LiBeGeSb₂P (space group P4/mmm)
functional: ML-r2SCAN+rVV10
remark: without LO-TO splitting
top zone-centre optical mode: 530 cm-1

PtVO4 (space group Pc), neutral V vacancy, V-rich
functional: ML-r2SCAN+U
formation energy E_f: 7.57 eV